Estimated by a model fitted to DFT

ML-HSE06 hybrid DFT run on HfO2 [Pca21, #29], tantalum incorporated on the hafnium sublattice neighboring a nitrogen interstitial defect (remark: shallow levels aren't counted) finished: E_c − ε(+2/0) = 3.75 eV
ML-HSE06 hybrid DFT run on tetragonal rutile SnO2, lanthanum incorporated on the tin sublattice neighboring silicon incorporated on the tin sublattice (remark: shallow levels aren't counted) finished: E_c − ε(+1/0) = 2.25 eV
ML-HSE06 hybrid DFT run on α-Al2O3, gallium incorporated on the aluminum sublattice neighboring lithium incorporated on the aluminum sublattice (remark: shallow levels aren't counted) finished: E_c − ε(+2/+1) = 7.95 eV
estimated HSE06 hybrid DFT run on GaN, copper interstitial defect neighboring interstitial gallium (remark: shallow levels aren't counted) finished: E_c − ε(+2/0) = 0.5 eV
ML-HSE06 hybrid DFT run on HfZrO4 [Pc, #7], zinc incorporated on the hafnium sublattice neighboring a vacant zirconium site, alloy with ordered site occupancy (remark: shallow levels aren't counted) finished: E_c − ε(0/-1) = 4.28 eV
estimated HSE06 hybrid DFT run on zinc-blende BAs, lithium incorporated on the boron sublattice neighboring silicon incorporated on the arsenic sublattice (remark: shallow levels aren't counted) finished: E_c − ε(-1/-2) = 0.61 eV
surrogate HSE06 hybrid DFT run on MgO, lanthanum incorporated on the magnesium sublattice neighboring zirconium incorporated on the magnesium sublattice (remark: shallow levels aren't counted) finished: E_c − ε(+2/+1) = 1.61 eV